A fitted model's guesses for real and hypothetical materials

We ran ML-HSE06 on YTa2O5N (space group P21) and found that its predicted fundamental gap including spin–orbit effects is 4.02 eV.
When Cs3K3HgF8 (space group R-3m) is calculated with ML-HSE06, the predicted fundamental gap including spin–orbit effects is 4.98 eV.
When FeSi2Pd15Ru3Pb9 (space group P4/mmm) is calculated with ML-r²SCAN, the predicted fundamental gap including spin–orbit effects is 0.00 eV.
We ran ML-r²SCAN+rVV10 on AlGa3Sb4 (space group I-42m) and found that its predicted fundamental gap including spin–orbit effects is 0.53 eV.
When Ge2Ta3Se6 (space group P63/mcm) is calculated with ML-r²SCAN+rVV10, the predicted fundamental gap including spin–orbit effects is 0.00 eV.
We ran ML-HSE06 on CsKGaCl3 (space group P2/m) and found that its predicted fundamental gap including spin–orbit effects is 4.30 eV.
When BePH3 (space group C2) is calculated with ML-HSE06, the predicted fundamental gap including spin–orbit effects is 4.17 eV.
When Li2SrThSe4 (space group P2/m) is calculated with ML-HSE06, the predicted fundamental gap including spin–orbit effects is 2.23 eV.
When Na2SrCeO4 (space group P2/m) is calculated with ML-r²SCAN+rVV10, the predicted fundamental gap including spin–orbit effects is 2.31 eV.
When Ba2LaAl4Si2Ir (space group Pm) is calculated with ML-r²SCAN, the predicted fundamental gap including spin–orbit effects is 0.00 eV.
When SSnO4 (space group Immm) is calculated with ML-HSE06, the predicted fundamental gap including spin–orbit effects is 4.43 eV.
When BaHfP2 (space group R3m) is calculated with ML-r²SCAN, the predicted fundamental gap including spin–orbit effects is 0.00 eV.
When MnAl4Ag2HgPd5 (space group I4/mmm) is calculated with ML-r²SCAN, the predicted fundamental gap including spin–orbit effects is 0.00 eV.
We ran ML-r²SCAN on Ba3DyScNiBiSb3 (space group P-1) (remark: 4f levels left out) and found that its predicted fundamental gap including spin–orbit effects is 0.33 eV.
When Rb3La4SbSe5S5 (space group I-43m) is calculated with ML-r²SCAN+rVV10, the predicted fundamental gap including spin–orbit effects is 1.08 eV.
We ran ML-HSE06 on LiTlFe2Cl8 (space group C2/m) and found that its predicted fundamental gap including spin–orbit effects is 3.27 eV.
We ran ML-r²SCAN+rVV10 on La8SnGa4Te3 (space group R-3m) and found that its predicted fundamental gap including spin–orbit effects is 0.00 eV.
We ran ML-r²SCAN on MgNiIrSn (space group F-43m) and found that its predicted fundamental gap including spin–orbit effects is 0.00 eV.
We ran ML-HSE06 on K3Tl3GeCl8 (space group R-3m) and found that its predicted fundamental gap including spin–orbit effects is 3.84 eV.
When LaTeF (space group P4/nmm) is calculated with ML-HSE06, the predicted fundamental gap including spin–orbit effects is 1.12 eV.
We ran ML-HSE06 on Cs2MgS2 (space group Ibam) and found that its predicted fundamental gap including spin–orbit effects is 3.89 eV.
We ran ML-r²SCAN on C4AuIn (space group P4/mmm) and found that its predicted fundamental gap including spin–orbit effects is 0.02 eV.
When orthorhombic perovskite NaZnF3 is calculated with ML-HSE06, the predicted fundamental gap including spin–orbit effects is 6.55 eV.
We ran ML-r²SCAN on Ca6HfMg6Ti2Fe (space group P4/mmm) and found that its predicted fundamental gap including spin–orbit effects is 0.00 eV.
We ran ML-r²SCAN+rVV10 on Tl2RuF8 (space group P-1) and found that its predicted fundamental gap including spin–orbit effects is 0.37 eV.
We ran ML-HSE06 on Fr2Cu3SnF12 (space group Cmcm) and found that its predicted fundamental gap including spin–orbit effects is 4.38 eV.
When Sc5Ge2Te5 (space group C2/m) is calculated with ML-r²SCAN+rVV10, the predicted fundamental gap including spin–orbit effects is 0.00 eV.
We ran ML-r²SCAN+rVV10 on K3PbIn3Br8 (space group R-3m) and found that its predicted fundamental gap including spin–orbit effects is 2.72 eV.
We ran ML-r²SCAN on Ir3PtSn (space group P-1) and found that its predicted fundamental gap including spin–orbit effects is 0.00 eV.
We ran ML-HSE06 on Ra2IClF2 (space group P4mm) and found that its predicted fundamental gap including spin–orbit effects is 5.31 eV.
When La8HfAl2Ge6 (space group Pmm2) is calculated with ML-r²SCAN, the predicted fundamental gap including spin–orbit effects is 0.00 eV.
When MgIr6Fe5 (space group Cmmm) is calculated with ML-r²SCAN, the predicted fundamental gap including spin–orbit effects is 0.00 eV.